Compound; Symmetry; Case; Theory; Work function [eV]
Sr2Sm16Sb7O18; I41md; (103) surface; ML-r²SCAN+rVV10; 3.13